Estimates, from a fitted model

# ML-estimated band-gap energy [eV]; ML-estimated static dielectric constant; ML-estimated bulk modulus [GPa]
O7P2Rb2Zn: 6.66, 6.3, 40
Cs0.6K0.4GaS3: 2.94, 8.0, 20
NaCuSnSe3: 1.23, 14, 32
BeSiP2: 2.02, 10, 100
Si0.02C0.98: 5.04, 5.8, 410
CuGaOSe: 1.59, 14, 72
Ba7Br3N10ScSi4: 3.23, 14, 69
MgRbTbTe3: 2.05, 11, 22
Sr3N0.92O0.06Sb0.98Bi0.02: 1.11, 25, 52
BaTbAgSe3: 2.06, 14, 48
Cs3Sb1.95Au0.05Cl9: 2.71, 11, 14
BCl2Cu2KO3 [No. 155]: 3.05, 5.4, 30
BNd3O3S3: 2.55, 18, 100
KO2Rh: 1.85, 10, 130
Ge0.2Pb0.9Se0.8S0.1: 0.58, 90, 38
F6HoKMg: 10.49, 6.7, 60